Neural-network predictions for possibly hypothetical materials:

When Zn0.6Mg0.4O/1L WSe2 is calculated with ML-r2SCAN with hybrid band edges (remark: a learned potential made the glass; this method failed a lab check), the conduction band lineup (Zn0.6Mg0.4O1 measured from WSe2) is 0.68 eV.

We ran ML-r2SCAN on a (30-31) slab of Al2CuAgO4 [P-6m2, hexagonal] and found that its E_vac − E_VBM is 4.50 eV.

We ran ML-HSE06 on a native oxygen interstitial (O_i) in WBi6O12 [R-3, rhombohedral] (remark: further charges may be stable) and found that its (0/−) CTL above the VBM is 1.02 eV.

We ran ML-r2SCAN+rVV10 with HSE06 band edges on Pm-3m TbMg(110) on I4/mmm Ba2SnO4(001), fit 2 (remark: this method failed a lab check; 4f levels left out) and found that its n-type barrier height is 0.20 eV.

We ran ML-r2SCAN0 on Ag3Co6Cl10F5 [Pmm2, orthorhombic] and found that its ion-clamped dielectric constant is 3.04.

When a (001) slab of AuCu2Na3O6 [C2/m, monoclinic] (from the bulk band edges) is calculated with ML-HSE06, the E_vac − E_VBM is 3.52 eV.

We ran ML-r2SCAN+rVV10 on CoNbTa5S12 [Pnma, orthorhombic] and found that its estimated band-gap energy is 0.00 eV.

We ran ML-r2SCAN+rVV10 on R-3m PdCoO2(01-12) on F-43m ScPtSb(110) (remark: this method failed a lab check) and found that its work of separation per unit area is 2.01 J/m^2.

When the Rh–Fe antisite pair in Rh3Fe4 [C2/m, monoclinic] (charge: 0) is calculated with ML-r2SCAN, the close anti-site pair energy is 0.06 eV.

We ran ML-HSE06 on V2LiNaO8 [C2/m, monoclinic] and found that its ion-clamped dielectric constant is 3.04.

We ran ML-r2SCAN on BaAs3F15 [P2_12_12_1, orthorhombic] and found that its hole effective mass m_h* is 19.8 m0.

We ran ML-r2SCAN on ZnYCaPTe2 [R-3m, rhombohedral] and found that its G-modulus is 20.0 GPa.

When MgPbFrF6 [Cm, monoclinic] is calculated with ML-r2SCAN+U, the incompressibility is 43.5 GPa.

When the Ir(110)–1L PdSe2 interface is calculated with ML-r2SCAN+rVV10 with HSE06 band edges (remark: this method failed a lab check), the n-type barrier height is 1.04 eV.

When SrScAuSe2S [Cmcm] is calculated with ML-r2SCAN+rVV10, the incompressibility is 63 GPa.

We ran ML-r2SCAN with HSE06 band edges on HfW2 on InP(001) (remark: this method failed a lab check) and found that its n-type barrier height is 0.31 eV.